Estimated by a model fitted to DFT

compound, space group, case, method, remark, trap level Et − Ev (2-/3-) [eV]
monoclinic ZrO₂, P2₁/c, Cu dopant on a Zr site adjacent to a Zn dopant on a Zr site, estimated HSE, shallow levels aren't counted, 1.8